Predictions of a model fitted to DFT for possibly hypothetical materials (not simulated directly):

[ML-HSE06] AlGeP [#156], substitutional N impurity at the P site (remark: further charges may be stable): E(1+/0) - E_VBM = 0.01 eV
[ML-HSE06] InGa3O6 [P-1], Zr on In's site (remark: further charges may be stable): E(1+/0) - E_VBM = 3.76 eV
[ML-HSE06] AlAs2Ga [#160], substitutional Si impurity at the Al site (remark: further charges may be stable): E(1+/0) - E_VBM = 1.74 eV
[ML-HSE06] AlSiAs [P3m1], Mg on Si's site (remark: further charges may be stable): E(1+/0) - E_VBM = 0.23 eV
[ML-HSE06] Ga3LaN4 [#8], N vacancy (remark: further charges may be stable): E(1+/0) - E_VBM = 2.05 eV
[ML-r2SCAN+rVV10 with HSE06 band edges] AgCdCuGeSe4 [#82], substitutional Fe impurity at the Cu site (remark: further charges may be stable): E(1+/0) - E_VBM = 0.74 eV
[ML-HSE06] GaMg2N4P [#31], N vacancy (remark: further charges may be stable): E(1+/0) - E_VBM = 2.38 eV
[ML-HSE06] B2Se3 [P21/c], interstitial B (remark: further charges may be stable): E(1+/0) - E_VBM = 1.31 eV